Estimates, from a fitted model

Columns: ML-estimated α_L [10⁻⁶ K⁻¹]; ML-estimated bulk modulus [gigapascals]; ML-estimated formation enthalpy [eV/atom]
Al2GeO5: 7.3 155 -2.93
La<sub>2</sub>Mn<sub>0.23</sub>Ni<sub>0.77</sub>O<sub>4.15</sub>: 11.7 134 -3.09
V<sub>5</sub>GeB<sub>2</sub>: 8.6 215 -0.65
Dy<sub>4</sub>Lu<sub>6</sub>Cr<sub>3</sub>Ga<sub>3</sub>O<sub>24</sub>: 8.5 173 -3.29
Ga<sub>1.37</sub>Co<sub>0.63</sub>O<sub>3</sub>: 8.7 215 -1.98
rhombohedral K<sub>6</sub>Be<sub>4</sub>Si<sub>6</sub>O<sub>19</sub> [R-3]: 12.8 72 -2.94
Zr3NbSn2Si2: 9.7 123 -0.75
SrIn2(SiO4)2 [C2/c]: 7.0 101 -2.74
CaFe2(SiO4)2: 6.9 110 -2.66
tetragonal MnFeO<sub>2</sub> [P-42<sub>1</sub>m]: 10.3 135 -1.73
Ag<sub>2</sub>ZnSiSe<sub>4</sub>: 7.3 55 -0.48
orthorhombic Ge<sub>2</sub>In<sub>0.0285</sub>Pb<sub>0.9225</sub> [Pbcn]: 8.6 55 0.11
H<sub>5</sub>V<sub>3</sub>Se<sub>10</sub>: 21.4 19.4 -0.37
FeBi<sub>3</sub>: 16.9 51 0.10
Pb<sub>0.6</sub>Ca<sub>0.001</sub>C<sub>1.399</sub>O<sub>3</sub>: 23.5 42.7 -1.36
NaLu(WO<sub>4</sub>)<sub>2</sub>: 10.1 117 -2.66
InAsSe<sub>2</sub>O<sub>8</sub>: 16.8 36.5 -1.27
Na<sub>0.99</sub>Fe<sub>0.4</sub>Ni<sub>0.6</sub>O<sub>2</sub>: 11.4 117 -1.62
Al<sub>6</sub>Cu: 18.4 88 -0.09
MnS<sub>2</sub>O<sub>4</sub>: 13.4 40.5 -1.53
HfZr<sub>4</sub>C<sub>4</sub>N: 7.2 229 -1.28
LiI<sub>0.95</sub>V<sub>0.05</sub>O<sub>3</sub>: 28.3 36.5 -1.12
Sr<sub>2</sub>ZnPb<sub>2</sub>C<sub>2</sub>N<sub>6</sub>: 14.7 63 -0.40
AgZn2InS4: 6.7 63 -0.76
LaCo: 10.8 54 -0.09
Cs2Ru4O7 [C2/c]: 15.5 70 -1.25
CeAl<sub>0.33</sub>Ag<sub>0.67</sub>Sn<sub>2</sub>: 16.3 67 -0.58
Si<sub>2</sub>ZrN<sub>4</sub>: 4.9 183 -1.38
H2Y2BeO5: 9.9 118 -2.94
Ni<sub>0.62</sub>Cu<sub>0.38</sub>Ga<sub>2</sub>O<sub>4</sub>: 8.2 185 -1.93
Na<sub>0.98</sub>Fe<sub>0.45</sub>Co<sub>0.55</sub>O<sub>2</sub>: 9.5 139 -1.70
Hf(ReO4)2: -1.7 70 -2.18